Surrogate-model predictions

{"formula": "wurtzite AlN", "case": "Be_Al-Ni_Al pair", "xc": "ML-HSE06", "binding energy of the neutral pair [eV]": 0.32}
{"formula": "4H-SiC", "case": "Be_Si-Mn_i pair", "xc": "ML-predicted HSE06", "pair binding energy at total charge +2 [eV]": 3.13}
{"formula": "zinc-blende GaAs", "case": "first-neighbour pair formed by Ti at a site normally held by Ga and Cl on the As sublattice", "xc": "ML-predicted HSE06", "remark": "shallow levels aren't counted", "transition level above valence band (+1/0) [eV]": 1.03}
{"formula": "monoclinic HfO2", "case": "Mo_Hf-O_i pair", "xc": "ML-estimated HSE06", "binding energy (positive if they attract) (between neutral defects) [eV]": 2.1}
{"formula": "2H-WS2", "sg": "P63/mmc", "case": "vacant W site adjacent to As at a site normally held by S", "xc": "surrogate HSE06", "remark": "shallow levels aren't counted", "transition level below conduction band (0/-1) [eV]": 1.07}
{"formula": "wurtzite GaN", "sg": "P63mc", "case": "nearest-neighbour pair of an extra N atom between lattice sites and Cd on the Ga sublattice", "xc": "ML-estimated HSE06", "energy gain upon Cd_Ga(0) + N_i(+2) → Cd_Ga–N_i(+2) [eV]": 1.79}
{"formula": "diamond cubic Si", "case": "nearest-neighbour pair of one Si atom in an interstitial position and Ni at an interstitial site", "xc": "ML-predicted HSE06", "fixed-charge binding energy for Ni_i(0) + Si_i(0) → Ni_i–Si_i(0) [eV]": 0.79}
{"formula": "SrTiO3", "sg": "I4/mcm", "case": "vacancy-mediated F_O (V_O partner) in the +1 charge state, tetragonal", "xc": "estimated r2SCAN", "energy barrier for diffusion (excluding formation) [eV]": 2.1}
{"formula": "Sc2O3", "case": "Lu(i) with charge +3, bixbyite", "xc": "surrogate r2SCAN", "migration barrier [eV]": 2.21}
{"formula": "Hf0.5Zr0.5O2 in hafnia's polar orthorhombic form, with Hf and Zr in alternate (001) planes", "case": "one C atom in an interstitial position as a nearest neighbour of Ca at a site normally held by Hf", "xc": "ML-predicted HSE06", "remark": "shallow levels aren't counted", "transition level above valence band (-2/-4) [eV]": 4.07}
{"formula": "2H-MoS2", "sg": "P63/mmc", "case": "Be_Mo-Zr_Mo pair", "xc": "estimated HSE06", "remark": "shallow levels aren't counted", "energy of the -1/-2 transition below the conduction band bottom [eV]": 1.15}
{"formula": "zinc-blende SiGe", "sg": "F-43m", "case": "Ag_Si substitution next to an O_i interstitial, an ordered alloy", "xc": "ML-HSE06", "binding energy at E_F = the valence band's top [eV]": 0.32}